crystal	space group	theory	remark	result
Cd3Se4Zn	I-42m, no. 121	ML-HSE06	-	estimated VBM–CBM gap 1.68 eV
Si0.625Ge0.375/Si0.9375Ge0.0625 interface (substrate: Si0.375Ge0.625(001))	-	ML-HSE06 + SOC	this method failed a lab check	valence band step from Si0.9375Ge0.0625 to Si0.625Ge0.375 0.15 eV